These calculated values have been blurred a little, so none is exact

WS2 in No. 194, Ge diffusing interstitially, bulk 2H, q=+2; approximate r2SCAN (remark: r2SCAN's barrier changed by -0.18 eV from the smaller supercell to the larger, so it may not be converged in the cell's size); ΔEm for migration in the (0 0 1) plane 1.52 eV
ZrSiO4 in No. 141, H diffusing interstitially, zircon-type, q=+1; approximate r2SCAN; Em along [0 0 1] 0.83 eV